# Predictions of a model fitted to DFT for materials that may not exist (not simulated directly)

We ran ML-r²SCAN on tetragonal Ba₄CaMg₅ (P4/mmm) and found that its elastic constant (C44) is 19 GPa.

We ran ML-r²SCAN+rVV10 on orthorhombic SnTe₃S₆ (Cmc2₁) and found that its cohesive energy with spin-orbit coupling is 2.8 eV/atom.